Neural-network predictions (not simulated directly)

monoclinic Ga2SiN3(31-2) surface in Cm | ML-r²SCAN | ionisation energy: 5.47 eV
tetragonal LiAg2Sn3As3Se9(100) surface in P-42m | ML-r²SCAN | ionisation energy: 5.11 eV
monoclinic Zr(IO3)2·H2O(010) surface in P21/c | ML-r²SCAN | ionisation energy: 6.93 eV
monoclinic K3VO2S2(001) surface in P21/c | ML-r²SCAN | ionisation energy: 4.76 eV
LaHfO2N oxynitride perovskite(210) surface | ML-r²SCAN | ionisation energy: 4.67 eV
orthorhombic LiZr2N3(112) surface in Cmcm | ML-r²SCAN | ionisation energy: 4.36 eV
BiF3 in Ama2, (100) surface | ML-r2SCAN+rVV10 | ionisation energy: 8.51 eV
Mg5ZnO6 in C2/m, (101) surface | ML-r2SCAN+rVV10 | ionisation energy: 5.19 eV
monoclinic LiGeBiS3(14-1) surface in Cc | ML-r²SCAN | ionisation energy: 5.21 eV
trigonal CaI2O8(02-21) surface in P-3m1 | ML-r2SCAN+rVV10 | ionisation energy: 8.24 eV
orthorhombic BSeI(010) surface in Pca21 | ML-r2SCAN+rVV10 | ionisation energy: 5.72 eV
tetragonal CsBiSnS4(110) surface in P4/nnc | ML-r2SCAN+rVV10 | ionisation energy: 4.69 eV